According to ML-PBEsol, the intermetallic ScTi8(041) surface (Cmcm) has a γ_surf of 1.9 J/m^2.
At the ML-r2SCAN level, aluminum tin germanide (AlSn8Ge) (Imm2) shows a B_0 of 46 GPa.